DyNi4B [P6/mmm] by ML-r²SCAN => visible light transmission (VLT) through a 10 nm film 20.5 %